Surrogate-model predictions

SrSn(001) with a ScB₂(101̄1) overlayer by estimated r2SCAN+rVV10 → work of separation 1.4 J m-2
CrN(100) with a CaGa₄O₇(100) overlayer by estimated r2SCAN+rVV10 → work of separation 2.5 J m-2